ML-r2SCAN+rVV10 gives ZrMg3S5 (I4/mcm, no. 140) a minimum lattice thermal conductivity of 0.89 W/m·K.
ML-r2SCAN gives NbHfCAs (P-3m1, no. 164) (remark: probably metallic, and in good metals electrons carry most of the heat) a minimum lattice thermal conductivity of 1.24 W/m·K.
ML-r2SCAN predicts that Cu8In7AlSc8Zr7Mg (Cmmm, no. 65) (remark: probably metallic, and in good metals electrons carry most of the heat) has a minimum lattice thermal conductivity of 0.811 W/m·K.
ML-r2SCAN gives Ga3ZnPt4 (P4/mmm, no. 123) (remark: probably metallic, and in good metals electrons carry most of the heat) a minimum lattice thermal conductivity of 0.722 W/m·K.
ML-r2SCAN gives AlIrZr (Pnma, no. 62) (remark: probably metallic, and in good metals electrons carry most of the heat) a minimum lattice thermal conductivity of 0.727 W/m·K.
ML-r2SCAN predicts that Zn8RuAu (I4mm) (remark: probably metallic, and in good metals electrons carry most of the heat) has a minimum lattice thermal conductivity of 0.794 W/m·K.
ML-r2SCAN gives Zr3ZnLa4 (Pm, no. 6) (remark: probably metallic, and in good metals electrons carry most of the heat) a minimum lattice thermal conductivity of 0.414 W/m·K.
ML-r2SCAN+U gives Fe8MnMg3O16 (P-4m2, no. 115) a minimum lattice thermal conductivity of 1.82 W/m·K.
ML-r2SCAN gives Ru2VAs (Fm-3m, no. 225) (remark: probably metallic, and in good metals electrons carry most of the heat) a minimum lattice thermal conductivity of 1.18 W/m·K.
ML-r2SCAN gives Mn8Si (R-3) (remark: probably metallic, and in good metals electrons carry most of the heat) a minimum lattice thermal conductivity of 1.06 W/m·K.
ML-r2SCAN+rVV10 gives La8P3SeTe4 (R-3m, no. 166) (remark: probably metallic, and in good metals electrons carry most of the heat) a minimum lattice thermal conductivity of 0.534 W/m·K.
ML-r2SCAN predicts that BaSiTeO6 (P-6c2, no. 188) has a minimum lattice thermal conductivity of 1.22 W/m·K.